# Approximate values from a learned model for possibly hypothetical materials (not first-principles results)

[ML-r2SCAN+rVV10 with HSE06 band edges] Fm-3m Al(100)/P6_3mc InN(11-20) interface (remark: this method failed a lab check): electron barrier = -0.86 eV
[ML-r²SCAN] SmCa2PO6 (P2_1), temperature: 300: mean lattice thermal conductivity with one isotope of each element at 300 K by the Boltzmann equation in r2SCAN = 2.14 W/(m K)
[ML-r²SCAN] Ir2CoW (Amm2): shear modulus = 161 GPa
[ML-r²SCAN] AlBe3CuO5 (R3m): mean electron effective mass = 0.88 electron masses
[ML-r2SCAN+rVV10] interface between Al3Sc(111) and Pb-ended PbTiO3(100) (tetragonal perovskite type) (remark: this method failed a lab check): work of separation = 0.82 J/m²
[ML-HSE] Ca3LiCs4Br12 (Im-3m): estimated band gap = 0.00 eV
[ML-r2SCAN with HSE06 band edges] ordered Ba1.5Ca0.5Si (Ibam), iron-for-calcium substitution (remark: further charges may be stable): transition level above valence band (+1/0) = 0.22 eV
[ML-r2SCAN+rVV10] 1T-TaS2/single-layer α-In2Se3 (octahedral In down): unrelaxed work of separation = 0.26 J/m²
[ML-r2SCAN+rVV10] GeSeO (Ima2): mean electron effective mass = 0.48 electron masses
[ML-r2SCAN+rVV10 with HSE06 band edges] Fm-3m MgO(100) on top of P6_3/mmc Li3P(0001), lattice match 4: valence offset (film less substrate) = -2.94 eV
[ML-HSE06+SOC] interface of In0.5Al0.5As with AlAs0.5625Sb0.4375, pseudomorphic on InP(001) (remark: this method failed a lab check): electron barrier from the first layer into the second = 0.34 eV
[ML-r²SCAN] amorphous B-Fe-W-Co (29 at.% Fe, 18 at.% W and 7 at.% Co, balance B) (remark: a learned potential made the glass): formation energy = 0.00 eV/atom
[ML-r2SCAN+rVV10] P2_1/m MoTe2(001)/P4/mmm FePt(100) (remark: this method failed a lab check): work of separation = 1.61 J/m²
[ML-r²SCAN] amorphous GaON (46.9 at.% Ga, 18.6 at.% O and 34.5 at.% N) (remark: a learned potential made the glass): static dielectric constant = 12.5
[ML-r²SCAN] a-ZrO2 with a largely disordered HfRu metal gate (remark: a learned potential made the glass): unrelaxed work of separation = 4.33 J/m²
[ML-r2SCAN+rVV10] UCl3F(201) surface (C2/m): ionization potential = 6.51 eV